ML estimates (not simulated directly).

With ML-r2SCAN+rVV10, we obtain for TaNiSe2 (space group No. 53) an estimated band gap of 0.00 eV. With ML-r2SCAN with HSE06's shift, we obtain for melt-quenched amorphous Al0.52Zr0.28Si0.2O1.74 (remark: a learned potential made the glass; this method failed a lab check) an estimated Tauc gap of 5.59 eV. With ML-HSE, we obtain for FrRb2GaF6 (space group No. 44) an estimated band gap of 7.68 eV. Calculations on BaNa9NpMn4O17 (space group No. 15) with ML-r2SCAN+U yield a formation energy of -2.17 eV per atom. With ML-r²SCAN, we obtain for the BaPr3Cu4 (10-14) surface (space group No. 166) an adsorption energy of H2O by r2SCAN of -0.76 eV. With ML-r²SCAN, we obtain for CaMg14Sb (space group Amm2) a formation energy of -0.06 eV per atom. With ML-r2SCAN, quasi-harmonic to first order, we obtain for MgCaLa2O2F6 (space group No. 99) a mean linear thermal expansion at 300 K by r2SCAN of 16.5 10⁻⁶/K. Calculations on Pm-3m FeRh(110) on Pbam Bi2Al4O9(010) with ML-r2SCAN+rVV10 with HSE06 band edges (remark: this method failed a lab check) yield an electron barrier of 1.23 eV. Calculations on SnF4 (space group No. 141) with ML-r²SCAN yield a hole mass of 5.0 m_e. With ML-r²SCAN, we obtain for a dilute Nb dopant in Zn (space group No. 194) a heat of solution from its element of 0.44 eV. With ML-HSE06 + spin-orbit coupling, we obtain for the interface of InP with Zn0.3125Cd0.6875S grown on InP(001) (remark: this method failed a lab check) a hole barrier from the first layer into the second of 0.78 eV. Calculations on Ca2CuO2Cl (space group No. 166) with ML-r²SCAN yield a formation energy of -2.45 eV per atom.